Estimated by a model fitted to DFT

rhombohedral KPrS2 (10-14)/trigonal BaMg2Bi2 (0001); estimated r²SCAN+rVV10; work of separation: 0.66 J m-2